These calculated values have been blurred a little, so none is exact.

When Mg on Si's site next to Sc on Si's site in 4H-SiC (P63mc) is treated with approximate HSE06, the transition level below conduction band (0/-1) is about 2.4 eV.
Turning to In₀.₂₅Ga₀.₇₅N on GaN(0001) with Cl incorporated interstitially at the interface (at a coverage of 2.85 × 10¹⁴ atoms cm⁻²), the approximate r²SCAN partition energy (inside In0.25Ga0.75N less inside GaN) amounts to -1.06 eV.
Method: approximate PBE0; property: transition level above valence band (+2/+1); structure: Mg replacing Si paired with a Na interstitial defect in α-quartz SiO₂ (P3₂21, trigonal) (remark: the host may rearrange around Mg_Si–Na_i(+2); the host may rearrange around Mg_Si–Na_i(+1)); value: 0.71 eV.
The value we adopt for the approximate r²SCAN migration barrier (in all three dimensions) of K migration by the interstitial mechanism in GaP (F-43m, zinc-blende, charge +1) is 1.4 eV.
Using approximate HSE06, we find that the binding energy (positive if they attract) (between neutral defects) for Sr replacing Hf paired with an O vacancy in monoclinic HfO₂ (P2₁/c, monoclinic) (remark: the host may rearrange around Sr_Hf(0)) is about 7.0 eV.
Result for Fe replacing Ga paired with Li replacing Ga in monoclinic Ga₂O₃, approximate r²SCAN level, transition level above valence band (-1/-2): 2.02 eV.
Density functional theory with approximate r²SCAN puts the valence band offset (GaAs less Ge) for the GaAs/Ge(001) interface at about -0.82 eV.
As for As replacing N paired with In replacing Ga in wurtzite GaN (P6₃mc, hexagonal), the lowest energy found relative to the nearest pair (charge 0, 3.73 Å apart) with approximate r²SCAN comes out at -0.20 eV.
If approximate HSE06 is used for Al replacing Hf paired with a Li interstitial defect in monoclinic HfO₂ (P2₁/c, monoclinic), the resulting binding energy (positive if they attract) (between neutral defects) is about 5.85 eV.
For a system consisting of Te_Ge or Te_Si at the interface between Si and the Si₀.₇₅Ge₀.₂₅(001) substrate (at a coverage of 1.66 × 10¹⁴ atoms cm⁻²) (remark: the alloy is an ordered stand-in), the approximate r²SCAN energy relative to the main interface site (in place of Si, in the third atomic layer of Si0.75Ge0.25) is 0.08 eV.
Q: What is the approximate r²SCAN free energy of segregation to grain boundaries for the Ag host with Br solute at T = 650 K? A: about -0.37 eV.
